formula & space group & system & theory & remark & result \\
\hline
ordered Li$_2$Te$_{0.5}$Se$_{0.25}$S$_{0.25}$ & No. 139 & neutral Te monovacancy ($\mathrm{V_{Te}}$), in the tellurium-rich limit & ML-r2SCAN meta-GGA & - & formation energy 4.35 eV \\
amorphous Ge25Sb26S49 & - & - & an ML model of a learned potential & - & density 3.96 g/cm³ \\
glassy Ge$_{19}$Sb$_{74}$Se$_7$ (at.%) & - & - & ML-HSE06 hybrid DFT & a learned potential made the glass & predicted gap without tail states 1.22 eV \\
Zn2(SeO4)(WO3) & P21 & - & ML-HSE06 hybrid DFT & - & electronic permittivity 3.23 \\
Ge$_2$Li$_4$MgS$_7$ & No. 9 & Ga-for-Li substitution ($\mathrm{Ga_{Li}}$) & an ML model of the study of a defect (r2SCAN+rVV10, against HSE06's band edges, with one trapped carrier's self-interaction removed) & further charges may be stable & defect's formation energy in mid-gap, under the growth that favours it 1.46 eV \\
HfSe$_5$Y$_2$ & No. 62 & - & ML-r2SCAN meta-GGA & - & static dielectric constant 19.3 \\
Mg$_4$N$_4$Zr & No. 2 & - & ML-r2SCAN+rVV10 & - & bulk modulus 125 GPa \\
AsSc$_2$Y & No. 83 & neutral Y monovacancy ($\mathrm{V_{Y}}$), in the yttrium-rich limit & ML-r2SCAN meta-GGA & - & formation energy 1.90 eV \\
(010)-oriented Mn$_8$Nb$_3$Ti$_6$Zr surface & No. 25 & - & ML-r2SCAN meta-GGA & - & adsorption energy of H by r2SCAN -1.04 eV \\
F$_8$SiSn$_2$ & No. 12 & - & ML-r2SCAN+rVV10 & - & formation energy -2.91 eV per atom \\
(10$\bar{1}$1)-oriented Ga$_2$Sn$_3$Sr surface & No. 166 & - & ML-r2SCAN meta-GGA & - & surface energy 0.47 J/m² \\
BiHoLi$_6$S$_6$ & No. 2 & - & ML-r2SCAN meta-GGA & - & hole mass 1.08 m_e \\